Estimated by a model fitted to DFT

{"compound": "lanthanum (001)/ditungsten boride (101) (CuAl2 structure) interface", "method": "surrogate r2SCAN+rVV10", "remark": "this method has passed no lab check, and failed one on pairs that react", "ideal work of separation (W_sep) [J m-2]": 3.4}
{"compound": "I4/mcm Co2B(211) on P4/mmm K2PtCl4(001)", "method": "surrogate r2SCAN+rVV10", "remark": "this method failed a lab check: work of separation", "separation work [J m-2]": 0.3}
{"compound": "cubic TiW (110) [bcc (110)]/tetragonal dihafnium silicide (001) interface", "method": "surrogate r2SCAN+rVV10", "separation work [J m-2]": 4.1}
{"compound": "orthorhombic Ir2Si (001)/orthorhombic Pd3B (001) interface", "method": "surrogate r2SCAN+rVV10", "separation work [J m-2]": 3.9}
{"compound": "hexagonal Pm (0001)/6H silicon carbide (0001)B interface", "method": "surrogate r2SCAN+rVV10", "remark": "this method failed a lab check: work of separation", "separation work [J m-2]": 4.2}
{"compound": "cubic potassium hexachlorostannate (100)/orthorhombic calcium sulfate (010) interface", "method": "surrogate r2SCAN+rVV10", "separation work [J m-2]": 0.4}
{"compound": "cubic YbHg (100)/rhombohedral barium hexafluorotitanate (01-12) interface", "method": "surrogate r2SCAN+rVV10", "remark": "this method failed a lab check: work of separation", "separation work [J m-2]": 1.4}
{"compound": "half-Heusler HoNiSb (110)/orthorhombic lanthanum yttrium oxide (001) interface", "method": "surrogate r2SCAN+rVV10", "separation work [J m-2]": 2}
{"compound": "monoclinic titanium trisulfide (001)/rhombohedral NaTlO2 (10-14) interface", "method": "surrogate r2SCAN+rVV10", "separation work [J m-2]": 0.3}
{"compound": "ε-GaSe (0001)/hexagonal zinc sulfide (10-10) interface", "method": "surrogate r2SCAN+rVV10", "separation work [J m-2]": 0.3}
{"compound": "cubic ruthenium aluminide (110)/tetragonal Sr2Nb5O9 (001) interface", "method": "surrogate r2SCAN+rVV10", "separation work [J m-2]": 1.8}
{"compound": "D03 LaMg3 (110)/trigonal magnesium iodide (0001) interface", "method": "surrogate r2SCAN+rVV10", "remark": "this method failed a lab check: work of separation", "separation work [J m-2]": 0.2}